amorphous Sn65Si23Ge12 oxide
functional: ML-r²SCAN+rVV10
remark: a learned potential made the glass
mass density (ρ): 5.2 g/cm3

a-Ta50Cu43Zr7 (at.%)
functional: ML-r2SCAN
remark: a learned potential made the glass
mass density (ρ): 13.0 g/cm3